{"compound": "In0.625Ga0.375As–InP heterointerface grown on GaSb(001)", "method": "ML-HSE06+SOC", "remark": "this method failed a lab check", "conduction band lineup (InP measured from In0.625Ga0.375As) [eV]": 0.45}
{"compound": "a-Zn0.43Ta0.21Si0.21Sn0.15O1.675", "method": "ML-r2SCAN+rVV10", "remark": "a learned potential made the glass", "elastic modulus (E) [GPa]": 93}
{"compound": "Cd2I3 (cadmium iodide)", "space_group": "P-3m1", "method": "ML-r2SCAN+rVV10", "average electron effective mass [m₀]": 0.39}
{"compound": "Pd2InBi intermetallic", "space_group": "Pm", "method": "ML-DFT-r2SCAN", "Drude plasma energy ħΩ_p [eV]": 5.61}
{"compound": "RhSc deposited on a-ZrO2, interfacial oxygen 7 nm⁻²", "method": "ML-DFT-r2SCAN", "remark": "a learned potential made the glass; this method failed a lab check", "effective workfunction Φ_eff [eV]": 3.87}
{"compound": "Mn2Ag3RuAu6 intermetallic", "space_group": "Pm", "method": "ML-DFT-PBEsol", "ρ(300 K) [uOhm cm]": 17.7}
{"compound": "TbRhTa intermetallic", "space_group": "P-62m", "method": "ML-DFT-r2SCAN", "ρ(300 K) [uOhm cm]": 88}
{"compound": "IrGa in contact with N-terminated diamond(110)", "method": "ML-r2SCAN with HSE06 band edges", "remark": "this method failed a lab check", "electron injection barrier [eV]": 2.51}
{"compound": "a-Sn0.63Si0.37O2", "method": "ML-r2SCAN+rVV10", "remark": "a learned potential made the glass", "formation energy E_f [eV per atom]": -2.13}
{"compound": "Cu5Au6 intermetallic", "space_group": "Immm", "system": "(112) surface plane", "method": "ML-RPBE", "WF [eV]": 4.72}
{"compound": "NdPdSn intermetallic", "space_group": "P-62m", "method": "ML-r2SCAN, from the Fermi surface", "average plasma frequency ωp [eV]": 2.60}
{"compound": "a-Zr0.54Sr0.46O1.54", "method": "ML-r2SCAN+rVV10", "remark": "a learned potential made the glass", "mass density (ρ) [g cm⁻³]": 4.87}